Estimates for ideal, clean interfaces

[ML-predicted r2SCAN+rVV10] P6/mmm ThIr5(0001) on Im-3m Nb(110): work per unit area to separate the interface into two free surfaces = 6.1 J/m²